Crystal & Method & Remark & Valence offset (film less substrate) [eV] \\
\hline
Fm-3m MnS(100) on Pa-3 PtAs2(100) & ML-r²SCAN+rVV10 with HSE06 band edges & - & -0.62 \\
P212121 BaGeO3(001) on P21 Te2O5(001) & ML-r²SCAN+rVV10 with HSE06 band edges & - & -0.02 \\
ferric oxide (0001) (R-3c)/Hf2N2S(0001) (P-3m1) stack & ML-r²SCAN+rVV10 with HSE06 band edges & - & -1.53 \\
Bi2GeTe4(0001) (R-3m)/rubidium trisulfide (110) (Cmc21) stack & ML-r²SCAN+rVV10 with HSE06 band edges & - & -0.20 \\
R-3m B6As(10-11) on C2/m Al2O3(100) & ML-r²SCAN+rVV10 with HSE06 band edges & - & 0.95 \\
calcium hydride iodide (001) (P4/nmm)/gadolinium vanadate (010) (C2/c) stack & ML-r²SCAN+rVV10 with HSE06 band edges & 4f levels left out & 1.53 \\
iridium triphosphide (110) (Im-3)/Rb2PtS2(001) (Immm) stack, lattice match 3 & ML-r²SCAN+rVV10 with HSE06 band edges & - & 1.45 \\
strontium oxide (100) (Fm-3m)/cadmium diarsenide (100) (I4122) stack & ML-r²SCAN+rVV10 with HSE06 band edges & - & -1.82 \\
BST50(110) (I4mm) [perovskite (100)]/barium tritelluride (001) (P-421m) stack & ML-r²SCAN+rVV10 with HSE06 band edges & - & -0.50 \\
cesium oxide (0001) (R-3m)/silicon triboride (010) (Imma) stack, lattice match 4 & ML-r²SCAN+rVV10 with HSE06 band edges & - & 1.05 \\
zinc telluride (110) (F-43m)/copper gallium oxide (01-12) (R-3m) stack & ML-r²SCAN+rVV10 with HSE06 band edges & - & 0.80 \\
cadmium sulfide (110) (F-43m)/tellurium dioxide (101) (P41212) stack & ML-r²SCAN+rVV10 with HSE06 band edges & - & 0.90 \\
bismuth oxybromide (001) (P4/nmm)/SrZnC2O6(21-34) (R-3) stack & ML-r²SCAN+rVV10 with HSE06 band edges & - & -0.28 \\
lead titanate (100) (P4mm)/MgAl2Se4(0001) (R-3m) stack & ML-r²SCAN+rVV10 with HSE06 band edges & - & -0.49 \\
lead fluorobromide (001) (P4/nmm)/rubidium fluoride (100) (Fm-3m) stack, lattice match 2 & ML-r²SCAN+rVV10 with HSE06 band edges & - & -0.25 \\
YAG(110) (Ia-3d)/boron nitride (0001) (P63/mmc) stack & ML-r²SCAN+rVV10 with HSE06 band edges & - & -0.45 \\
Cmcm CaSO4(010) on I41/amd NbBO4(110) & ML-r²SCAN+rVV10 with HSE06 band edges & - & 0.34 \\
SiGe(110) (F-43m)/zinc rhodium oxide (100) (Fd-3m) stack & ML-r²SCAN+rVV10 with HSE06 band edges & - & 1.35 \\
Fdd2 Au2O3(010) on Immm LiC(101) & ML-r²SCAN+rVV10 with HSE06 band edges & - & 1.17 \\
calcium zirconate (010) (Pnma)/cadmium telluride (100) (F-43m) stack, lattice match 2 & ML-r²SCAN+rVV10 with HSE06 band edges & - & -2.59 \\
lanthanum oxyfluoride (100) (P4/nmm)/CZTSe(001) (I-4) stack, lattice match 2 & ML-r²SCAN+rVV10 with HSE06 band edges & - & -2.66 \\
I4/mmm Th2N2Te(101) on Pnma MoO3(100) & ML-r²SCAN+rVV10 with HSE06 band edges & - & 3.10 \\
boron subphosphide (10-11) (R-3m)/TbNiSb(110) (F-43m) stack & ML-r²SCAN+rVV10 with HSE06 band edges & 4f levels left out & -1.47 \\
dicopper tin trisulfide (010) (Cc)/lanthanum aluminate (110) (Pm-3m) stack & ML-r²SCAN+rVV10 with HSE06 band edges & - & 2.99 \\
zinc selenide (110) (F-43m)/calcium peroxide (001) (I4/mmm) stack & ML-r²SCAN+rVV10 with HSE06 band edges & - & 0.66 \\
F-43m GaP(110) on Cmc21 Bi2GeO5(100) & ML-r²SCAN+rVV10 with HSE06 band edges & - & 2.25 \\
cadmium sulfide (100) (F-43m)/thorium oxyselenide (001) (P4/nmm) stack & ML-r²SCAN+rVV10 with HSE06 band edges & - & 0.00 \\
R-3m KErTe2(0001) on R-3m MgAl2Se4(0001) & ML-r²SCAN+rVV10 with HSE06 band edges & 4f levels left out & 2.19 \\
I4/mmm Bi2O2Se(112) on R-3c LaAlO3(10-14), fit 3 & ML-r²SCAN+rVV10 with HSE06 band edges & - & 1.73 \\
Cmcm TlI(111) on C2/c Y2SiO5(20-1) & ML-r²SCAN+rVV10 with HSE06 band edges & - & 2.13 \\
copper cadmium germanium selenide (001) (I-42m)/barium selenide (100) (Fm-3m) stack & ML-r²SCAN+rVV10 with HSE06 band edges & - & 0.52 \\
I-42m Cu2CdSnS4(103) on 4H SiC(11-20) & ML-r²SCAN+rVV10 with HSE06 band edges & - & 0.89 \\